Calculated results with some random noise added

Within approximate HSE, Si_Hf-In_Hf in monoclinic hafnium(IV) oxide (remark: the host may rearrange around In_Hf–Si_Hf(+2); the host may rearrange around In_Hf(+1)) is found to have a pair binding energy (In_Hf^{+1} + Si_Hf^{+1} -> (In_Hf-Si_Hf)^{+2}, energy released on pairing) of -0.03 eV. V_C-N_C in 4H-carborundum [P6_3mc, #186] was studied in approximate HSE, where its pair binding energy (N_C^{+1} + V_C^{-1} -> (N_C-V_C)^{0}, energy released on pairing) equals 1.16 eV. Within approximate HSE, C_Si-Bi_Si in diamond cubic elemental silicon is found to have a pair binding energy (Bi_Si^{0} + C_Si^{0} + e⁻ -> (Bi_Si-C_Si)^{-1}, energy released on pairing) of 0.45 eV. Within approximate HSE, Al on Ga's site next to In on Ga's site in beta-Ga2O3 [C2/m] is found to have a pair binding energy (neutral defects, energy released on pairing) of 0.23 eV. Within approximate HSE, F on N's site next to Mn on Ga's site in wurtzite GaN [P63mc] is found to have a pair binding energy (F_N^{0} + Mn_Ga^{-1} -> (F_N-Mn_Ga)^{-1}, energy released on pairing) of 0.8 eV. La_Zr-F_O in monoclinic zirconium(IV) oxide was studied in approximate HSE, where its pair binding energy (F_O^{+1} + La_Zr^{-1} -> (F_O-La_Zr)^{0}, energy released on pairing) equals 0.44 eV. Within approximate HSE, La on Al's site next to Mg on Al's site in alpha-Al2O3 [R-3c] is found to have a pair binding energy (neutral defects, energy released on pairing) of 0.88 eV.